ML estimates for known or invented materials (not calculations).

With ML-r2SCAN+rVV10, we obtain for rhombohedral RbLaO2(0001)/tetragonal MoO2(101) (remark: this method failed a lab check) a work of separation of 0.43 J/m2.

With ML-r2SCAN meta-GGA, we obtain for the (11-21) surface of YIrP (P63/mmc) a surface energy γ of 1.35 J/m2.

Calculations on a film of tetragonal VNi3(001) on cubic CdSe(110), coincidence cell 2 with ML-r2SCAN+rVV10 with HSE06 band edges (remark: this method failed a lab check) yield an electron barrier height of -0.38 eV.

With ML-PBE0, we obtain for Ca3La2Ag3YF18 (P3) an estimated E_gap of 6.07 eV.

Calculations on La3PrIn4O12 (P63cm) with ML-r2SCAN meta-GGA (remark: without LO-TO splitting) yield a highest Γ-point phonon frequency of 620 cm⁻¹.

With ML-DD-RSH-CAM, we obtain for a Cu atom occupying a Mg lattice site in Li2MgBr4 (Cmmm) (remark: further charges may be stable) a (+/0) CTL above the VBM of 1.29 eV.

Calculations on the interface of β-(In0.25Ga0.75)2O3 with β-(In0.125Ga0.875)2O3 on a (010) β-Ga2O3 substrate with an ML model of a dielectric-dependent hybrid + spin-orbit coupling (remark: this method failed a lab check) yield a hole barrier from β-In0.5Ga1.5O3 into β-In0.25Ga1.75O3 of 0.08 eV.

Calculations on MgScTc3B2O14 (C2) with ML-r2SCAN meta-GGA (remark: without LO-TO splitting) yield a highest Γ-point phonon frequency of 1161 cm⁻¹.

With ML-HSE06 + spin-orbit coupling, we obtain for the interface of ZnCdSe (Zn content 43.75%) with Zn0.4375Cd0.1875Mg0.375Se on a (001) InP substrate (remark: this method failed a lab check) an electron barrier from Zn0.4375Cd0.5625Se into Zn0.4375Cd0.1875Mg0.375Se of 0.47 eV.

Calculations on IrZnBi (I4/mmm) with ML-r2SCAN meta-GGA yield a room-temperature resistivity of 36.0 micro-ohm cm.

With ML-HSE06 + spin-orbit coupling, we obtain for Al0.3125Ga0.6875As/Al0.75Ga0.25As0.6875Sb0.3125 on Ge(110) (remark: this method failed a lab check) an electron barrier from Al0.3125Ga0.6875As into Al0.75Ga0.25As0.6875Sb0.3125 of -0.20 eV.

With ML-r2SCAN meta-GGA, we obtain for Ca3Al2WO9 (P-3m1) a conduction-band effective mass of 1.65 m_0.

With ML-r2SCAN+rVV10, we obtain for NaPrSnSe3(310) (Imm2) a surface energy γ of 0.47 J/m2.

With ML-r2SCAN meta-GGA, we obtain for YHfPt4 (P4/mmm) a heat of formation of -1.17 eV per atom.

Calculations on the ZrSiSe–1L GaTe interface with ML-r2SCAN+rVV10 yield an unrelaxed work of adhesion of 0.28 J/m2.

With ML-r2SCAN+rVV10, we obtain for I4/mcm Ta2Si(112) on Cmce BaSiN2(010) (remark: this method failed a lab check) a work of separation of 1.17 J/m2.

With ML-HSE06 hybrid DFT, we obtain for Ca2PtO3 (Immm) an optical permittivity ε_opt of 4.69.

Calculations on HfPt6In5 (P3m1) with ML-DFT (PBEsol) yield a room-temperature resistivity of 17.1 micro-ohm cm.

Calculations on orthorhombic Ba2ZnAs2(110)/hexagonal MoN(10-10) with ML-r2SCAN+rVV10 (remark: this method failed a lab check) yield a work of separation of 1.26 J/m2.

Calculations on NaFeAlH6 (F-43m) with ML-r2SCAN meta-GGA yield an electronic dielectric permittivity εel (r2SCAN meta-GGA) of 4.79.

Calculations on Si2ON2 (P2/c) with ML-r2SCAN+rVV10 yield a bulk modulus B of 144 GPa.

With ML-r2SCAN meta-GGA, we obtain for amorphous Ga15Ge7Se56Ag22 (remark: a learned potential made the glass) a total dielectric constant (electronic + ionic) of 16.3.

With ML-r2SCAN+rVV10, we obtain for non-crystalline 53TiO2–31SrO–9SiO2–7ZrO2 (mol%) (remark: a learned potential made the glass) an E_form of -3.37 eV per atom.

Calculations on SrInPd2Ge2 (P-3m1) with ML-r2SCAN meta-GGA yield an estimated E_gap of 0.00 eV.